Estimated by a model fitted to DFT

{"compound": "P-6m2 ZrTe(10-10) on Immm Rb2PtS2(011)", "method": "surrogate r2SCAN+rVV10", "remark": "this method failed a lab check: work of separation", "ideal work of separation (W_sep) [J/m^2]": 0.36}